{"formula": "cubic BaF₂(111)/trigonal SrMg₂N₂(101̄1) stack, lattice match 3", "xc": "ML-r2SCAN+rVV10", "remark": "this method failed a lab check", "work of separation [J/m2]": 0.5}
{"formula": "cubic Zr₂Ni₄Cu₂Al₅", "sg": "Pm3̄", "xc": "ML-DFT-r2SCAN", "compression modulus [GPa]": 153}
{"formula": "Ba3Y4O9", "sg": "R-3m", "case": "(0001) surface", "xc": "ML-r2SCAN+U+rVV10", "ionization potential [eV]": 2.5}
{"formula": "Ga₂AsP(001) covered by Ta₂Ni", "xc": "ML-DFT-r2SCAN", "interface energy E_int [J/m2]": 0.6}